Estimates, from a fitted model

For each compound: ML-estimated hardness [HV]; ML-estimated thermal conductivity [W m⁻¹ K⁻¹]; ML-estimated mean atomic volume [Å³]; ML-estimated Debye θ [K]
KDyS2O8: 283 2.2 13.42 350
LaB12 (lanthanum dodecaboride): 3476 80 8.48 1000
WB4.032Nb0.168: 3578 43 8.28 740
CsTbSe2: 167 1.6 32.3 200
SrLaTlSe3: 150 0.9 30.8 180
Ni5Se4: 238 15 15.80 310
Al3Re7: 877 29 14.36 390
Al50N2: 210 90 16.49 450
Co0.7Pd0.3: 191 90 12.31 390
tetragonal Mn2.15Ni3Co2B2 (P4/mbm): 832 14 10.12 450
Lu2NiS4: 426 1.8 20.0 260
FeN12: 150 3.0 15.76 230
La5CoSi2: 339 1.0 28.3 190
CaFe3B: 683 7.5 13.88 380
AuPdNiIr: 229 46 14.16 260
Eu2V2O7: 1108 3.1 11.56 500